formula & theory & remark & result \\
\hline
Zn$_x$Cd$_{1-x}$Se (x = 0.25)/MgSe$_{1-x}$Te$_x$ (x = 0.125) interface, coherently strained to (001)-oriented InP & ML-HSE06 + SOC & this method failed a lab check & conduction band discontinuity ΔE$_c$ (positive if higher in MgSe$_{0.875}$Te$_{0.125}$) 1.1 eV \\
Ga–Ge–As–S glass (8 at.% Ga, 23 at.% Ge, 33 at.% As and 36 at.% S) & an ML model of a learned potential & - & dens. 3.9 g/cm3 \\